Estimates for ideal, clean interfaces

Crystal	Functional	Remark	Work of separation W_sep [J m⁻²]
Pnma YScO3(001) on Pnma CaH2(011)	ML-estimated r²SCAN+rVV10	-	1.58
Os(10-10) [P63/mmc] on a TeO2(101) [P41212] substrate	ML-estimated r²SCAN+rVV10	this method failed a lab check: work of separation	1.51
F-43m ZnSe(100) on Fm-3m MgS(100)	ML-estimated r²SCAN+rVV10	-	0.4
Cmcm ZrGe2(010) on Fm-3m Li2Te(110)	ML-estimated r²SCAN+rVV10	this method failed a lab check: work of separation	0.66
P42/ncm AuBr(001) on R-3m Cs2O(10-14)	ML-estimated r²SCAN+rVV10	-	0.56
TiN(100) [Fm-3m] on a TaC(100) [Fm-3m] substrate	ML-estimated r²SCAN+rVV10	-	1.3
ScSi(111) [Cmcm] on a LaCuO2(11-20) [R-3m] substrate	ML-estimated r²SCAN+rVV10	this method failed a lab check: work of separation	1.06
SrSn2As2(0001) [R-3m] on a La2BiO2(101) [I4/mmm] substrate	ML-estimated r²SCAN+rVV10	-	0.63
Ti3Al(0001) [P63/mmc] on a Sr(0001) [P63/mmc] substrate	ML-estimated r²SCAN+rVV10	-	1.94
RbBr(100) [Fm-3m] on a SrF2(110) [Fm-3m] substrate	ML-estimated r²SCAN+rVV10	-	0.27
MgSb2O6(101) [P42/mnm] on a LiZnN(110) [F-43m] substrate	ML-estimated r²SCAN+rVV10	-	1.74
I4/mmm Pt2Si(100) on Cmcm ZrGe2(010)	ML-estimated r²SCAN+rVV10	-	3.09
MgH2(110) [P42/mnm] on a KCl(110) [Fm-3m] substrate	ML-estimated r²SCAN+rVV10	-	0.54
Fe(110) [Im-3m] on an IrO2(100) [P42/mnm] substrate	ML-estimated r²SCAN+rVV10	-	3.73
Pd(100) [Fm-3m] on a Bi2SiO5(100) [Cmc21] substrate	ML-estimated r²SCAN+rVV10	this method failed a lab check: work of separation	1.61
Fe3Al2Si4(010) [Cmcm] on a Sc3InN(110) [Pm-3m] substrate	ML-estimated r²SCAN+rVV10	-	2.85